Rough figures, taken from calculations and perturbed at random.

This section concerns Ga in place of Ge or Si at the interface of Si0.5Ge0.5 on Si(001) (1.69×10¹⁴ per cm²) (remark: the alloy is an ordered stand-in), whose E(impurity at interface) − E(impurity in bulk Si) in approximate r2SCAN is -0.3 eV.
The value we adopt for the approximate r2SCAN E(impurity at interface) − E(impurity in bulk Si) of phosphorus occupying Ge or Si lattice sites at the interface of germanium on (110)-oriented silicon (0.8 x 10^14 cm^-2) is about 0.0 eV.
Note that the approximate r2SCAN dopant energy at the interface relative to that in bulk In0.5Ga0.5P for Zn substituting for Al, Ga or In at the In0.5Al0.5P/In0.5Ga0.5P(001) interface (0.78 x 10^14 cm^-2) is about 0.07 eV.
According to approximate HSE06, the dopant energy at the interface relative to that in bulk In0.5Al0.5As for substitutional P on the As site at the In0.5Al0.5As/In0.5Ga0.5As(001) interface (1.44 x 10^14 cm^-2) equals about -0.07 eV.
With approximate r2SCAN, the dopant energy at the interface relative to that in bulk GaAs for interfacial B occupying Al or Ga lattice sites in the AlAs/GaAs(001) heterostructure (1.56 x 10^14 cm^-2) is -0.05 eV.
Going by approximate r2SCAN, the dopant energy at the interface relative to that in bulk GaAs for substitutional Se on the As site at the In0.25Ga0.75As/GaAs(001) interface (0.78 x 10^14 cm^-2) should be about -0.10 eV.
Estimated E(impurity at interface) − E(impurity in bulk Ge) for beryllium occupying Ge or Si lattice sites at the interface of germanium on (001)-oriented silicon (1.69 x 10^14 cm^-2) (approximate HSE06): 0.2 eV.
The E(impurity at interface) − E(impurity in bulk Ge) for indium occupying Ge or Si lattice sites at the interface of germanium on (111)-oriented silicon (1.95 x 10^14 cm^-2), according to approximate r2SCAN, is 0.0 eV.
For interfacial Sc occupying Al or Ga lattice sites in the AlN/GaN(0001) heterostructure (2.85 x 10^14 cm^-2), we find the approximate HSE06 dopant energy at the interface relative to that in bulk GaN to be -0.05 eV.
Applied to Pb_Ge or Pb_Si at the Si0.5Ge0.5/Ge(001) heterointerface (1.55 x 10^14 cm^-2) (remark: the alloy is an ordered stand-in), approximate r2SCAN gives the E(impurity at interface) − E(impurity in bulk Ge) as 0.0 eV.
This section concerns Pb in place of Ge or Si at the interface of Ge on Si(111) (1.95×10¹⁴ per cm²), whose E(impurity at interface) − E(impurity in bulk Ge) in approximate r2SCAN is -0.1 eV.
At the approximate r2SCAN level, the dopant energy at the interface relative to that in bulk Al0.5Ga0.5As for substitutional Te on the As site at the Al0.5Ga0.5As/GaAs(001) interface (1.56 x 10^14 cm^-2) is -0.09 eV.
Within the approximate HSE06 approximation, the E(impurity at interface) − E(impurity in bulk Si) for GaP on Si(001) with Pb incorporated on Si sites at the interface (1.69 x 10^14 cm^-2) takes the value -0.03 eV.
The approximate r2SCAN functional places the dopant energy at the interface relative to that in bulk AlAs for Sc in place of Al or Ga at the interface of AlAs on GaAs(001) (0.78×10¹⁴ per cm²) at about 0.1 eV.
Going by approximate HSE06, the dopant energy at the interface relative to that in bulk GaAs for interfacial Sc occupying Al or Ga lattice sites in the Al0.5Ga0.5As/GaAs(001) heterostructure (1.56 x 10^14 cm^-2) should be -0.10 eV.
